* orthorhombic GdBO2Se (Cmc21, No. 36), at 300 K: ML-r2SCAN meta-GGA phonon thermal conductivity of the isotopically pure crystal 3.13 W/m·K
* rhombohedral BaThAs2 (R-3m, No. 166): ML-HSE06 hybrid DFT predicted E_g 0.63 eV
* a-Sb24Ga6Te30Se40: an ML model of a learned potential ρ_mass 5.41 g/cm^3
* tetragonal Mg2Pd5SiB2 (P4/mbm, No. 127), (311) slab: ML-r2SCAN meta-GGA surface energy σ 1.33 J/m²
* Pb(100)/YRh2(100) stack: ML-r2SCAN+rVV10 (remark: this method failed a lab check) work of separation 2.51 J/m²
* rhombohedral Ca3Zn6In3Si2Bi (R-3m, No. 166): ML-r2SCAN meta-GGA B_0 56 GPa
* rhombohedral ZnWF6 (R-3, No. 148): ML-r2SCAN+U (remark: without LO-TO splitting) highest Γ-point phonon frequency 647 cm^-1
* Cu(111)/YB2(10−11) interface: ML-r2SCAN+rVV10 (remark: this method failed a lab check) work of separation 2.79 J/m²
* Al0.9375Ga0.0625P/Al0.4375Ga0.5625As0.5P0.5 on GaAs(001): ML-HSE06 with spin–orbit coupling (remark: this method failed a lab check) conduction-band offset (Al0.4375Ga0.5625As0.5P0.5 minus Al0.9375Ga0.0625P) 0.44 eV
* C13H20BrNO2 (P-1): ML-r2SCAN+rVV10 hole effective mass m_p* 11.7 m_0
* orthorhombic Sc3Al3In9Pd4 (Immm, No. 71), aluminum–indium anti-site defect pair, charge: 0: ML-r2SCAN meta-GGA site-exchange energy for two neighboring atoms 0.02 eV
* monolayer Bi2Te3 on Ru(0001): ML-r2SCAN+rVV10 ideal work of separation (unrelaxed) 1.90 J/m²
* crystalline Cd3ZrC4/a-HfO2 interface: ML-r2SCAN meta-GGA (remark: a learned potential made the glass) work of separation W_sep without relaxation 1.51 J/m²
* Sr(001)/SrF2(110) interface: ML-r2SCAN+rVV10 (remark: this method failed a lab check) work of separation 0.60 J/m²
* a-As30Se15S55: ML-HSE06 hybrid DFT (remark: a learned potential made the glass) predicted E_gap (excl. tail states) 2.61 eV
* Bi(0001)/Al-terminated Ta2AlC(0001) interface: ML-r2SCAN+rVV10 (remark: this method failed a lab check) work of separation 1.00 J/m²